- Al2Fe2Ge4PdPt7 [Amm2]: ML-r2SCAN spectral extent of optical hyperbolicity 0.000 eV
- RhSb on Ge(111): ML-r²SCAN with HSE06 band edges (remark: this method failed a lab check) p-type Schottky barrier height -0.04 eV
- MgPt2Zn [I4/mmm]: ML-r2SCAN bulk modulus of elasticity 166 GPa
- TaB (010)/RbI (110) interface, fit 2: ML-r²SCAN+rVV10 minimum distance across the interface d_min 2.94 Å
- NaAuCl4 [C2/c, #15]: ML-r²SCAN+rVV10 maximum ωLO(Γ) 360 cm-1
- GeRuRhSn [I-4m2, #119]: ML-r2SCAN reflectance at 633 nm 50.1 %
- Sr2CaLuGa4 [P-6m2]: ML-r2SCAN interband imaginary permittivity ε″ at 2 eV 17.9
- RhSbO4 [P2/m, #10], T = 300 K: ML-r²SCAN+rVV10 median τph (heat carriers) 16.8 ps